Neural-network predictions

We ran ML-r²SCAN on a dilute La dopant in tungsten (W) and found that its ΔH_sol (elemental solute reference) is 4.82 eV. When La2GaIr2 (space group C2/m) is calculated with ML-r²SCAN, the Drude plasma energy ħΩ_p is 2.62 eV. When monolayer h-BN on Pd(110) is calculated with ML-r2SCAN+rVV10, the ideal work of separation (unrelaxed) is 0.74 J m⁻². When Va(Nb)^× in Nb9VO25 (space group I-4) (Nb-rich chemical potentials) is calculated with ML-r²SCAN, the formation energy is 13.45 eV. When a dilute Mn dopant in tin (Sn) (space group Fd-3m) is calculated with ML-r²SCAN, the ΔH_sol (elemental solute reference) is 1.18 eV. When a film of LuSi on O-terminated diamond(110) is calculated with ML-r2SCAN with HSE06 band edges (remark: this method failed a lab check), the φBn is 2.78 eV. When Pb3W2O9 (space group P2_1/m) is calculated with ML-HSE06, the formation energy is -1.73 eV per atom. When amorphous Mo-Ta-Zr (22 at.% Ta and 21 at.% Zr, balance Mo) is calculated with ML-r²SCAN (remark: a learned potential made the glass; the modulus is about 15% above a fully relaxed glass's), the elastic modulus (E) is 120 GPa. When W on Sb's site in TbPtSb (space group F-43m) is calculated with ML-DD-RSH-CAM (remark: further charges may be stable; 4f levels left out), the (0/+) CTL above the VBM is 0.10 eV. When Vac(Sb)^× in FeTiSbO6 (space group P4_2nm) (Sb-rich chemical potentials) is calculated with ML-r²SCAN, the formation energy is 10.44 eV. We ran ML-r²SCAN on Vac(N)^× in Ta20Nb6N27 (space group Fm-3m) (N-rich chemical potentials) and found that its formation energy is -0.04 eV. We ran ML-r²SCAN on TiGe3(041) surface (space group Cmcm) and found that its vacuum work function is 4.55 eV. When Cs2CdSnTe4(001) surface (space group C2/c) is calculated with ML-r2SCAN+rVV10, the IP is 4.45 eV. When a film of ScGa2 on Si(100), with In segregated at the interface is calculated with ML-r²SCAN, the interface energy is 0.84 J m⁻². We ran ML-HSE06+SOC on the MgTe0.375S0.625/Ga0.625In0.375P heterojunction, strained to In0.3125Ga0.6875As (001) (remark: this method failed a lab check) and found that its conduction band offset (In0.375Ga0.625P relative to MgS0.625Te0.375) is -0.58 eV. When BaSr3Ca2(110) surface (space group P4/mmm) is calculated with ML-RPBE, the H adsorption energy (RPBE) is -0.57 eV. We ran ML-r²SCAN on Nb2Co2Ge3Rh9 (space group Amm2) and found that its Drude plasma energy ħΩ_p is 2.22 eV. We ran ML-r2SCAN+rVV10 on Cd6OSe5 (space group P-4m2) and found that its bulk modulus is 60 GPa. When SrGa2N2 (space group Pnnm) is calculated with ML-r²SCAN, the bulk modulus is 108 GPa. When amorphous Hf-Si-Co-B (39 at.% Si, 12 at.% Co and 9 at.% B, balance Hf) is calculated with ML-r²SCAN (remark: a learned potential made the glass), the density is 9.81 g/cm^3. When amorphous silicon boron aluminum oxide (Si0.65B0.21Al0.14O1.825) is calculated with ML-r2SCAN+rVV10 (remark: a learned potential made the glass), the elastic modulus (E) is 59 GPa. When a monoclinic BaBiO3(001)/rhombohedral CaPtF6(01-12) junction is calculated with ML-r2SCAN+rVV10 with HSE06 band edges, the valence band offset (BaBiO3 relative to CaPtF6) is 3.34 eV. We ran ML-r2SCAN with HSE06 band edges on Li on Bi's site in LiBi3O4I2 (space group Amm2) (in the growth that favours it most) (remark: further charges may be stable) and found that its defect formation energy E^f for a mid-gap Fermi level is 1.23 eV. We ran ML-r²SCAN on amorphous hafnium aluminum silicon oxide (Hf0.57Al0.26Si0.17O1.87) (remark: a learned potential made the glass) and found that its static dielectric constant is 13.2.